Estimates, from a fitted model

For each compound: ML-estimated heat of formation [eV/atom]; ML-estimated bulk modulus [gigapascals]; ML-estimated volume per atom [Å³]; ML-estimated Debye temperature θ_D [K]
monoclinic In1 K1 O2 (C2/m) = -1.88 98 14.32 413
Br2 H8 Mg1 O4 = -1.25 22.9 11.96 299
CsSn0.74Pb0.26I3 = -1.04 14.3 46.1 116
SrCd3 = -0.27 39.2 26.1 203
Co1 H2 O5 P1 = -1.72 67 9.20 511
Si4As3 = -0.11 54 21.0 374
Dy2 Hf2 S7 = -2.05 85 21.2 288
TiW2O8 = -2.46 79 16.56 336
triclinic Cu1 F6 Ru1 (P-1) = -1.87 24.6 12.54 276
Mo1 Zr2 = -0.10 123 20.3 248
Ge1 O4 S1 = -1.54 20.9 13.70 291
Cl7 Rb3 Se1 = -1.42 14.3 29.2 163
Ga2 O5 Si1 = -2.61 147 11.00 603
Rb2 Te5 = -0.56 15.4 39.3 136
Br11 Li7 Zn2 = -1.64 19.8 23.6 195
LiGaH2CO5 = -1.75 46.1 9.60 452
Cl11 Mn3 Nb1 = -1.50 17.8 24.6 198
Br2 Eu2 H3 Na1 = -1.30 24.5 20.5 215
Ba0.03Cu0.97PH4O5.5 = -1.50 45.8 9.22 434
Ni0.03Os0.97B2 = -0.23 351 9.08 548
Hf5 Mn24 = -0.15 128 13.81 377
Ni3 Y4 = -0.38 64 22.1 207
SrSe0.98Te0.02 = -2.33 46.7 30.4 259
Cd1 Na1 O12 Re3 = -1.69 29.7 16.26 223
Ag2 In1 = -0.05 78 18.51 200
Mn3W = 0.01 187 12.80 395
F5 Ni1 = -1.33 20.4 12.08 294
Cl1 Ga1 Se4 Sr3 = -1.95 40.7 27.2 228
Mo2 O5 Zn1 = -1.96 168 11.15 475
Cr0.3P0.7N0.996 = -0.35 117 11.38 638
PCl5 = -0.75 7.5 28.0 160
AgLaO3 = -1.98 122 13.93 342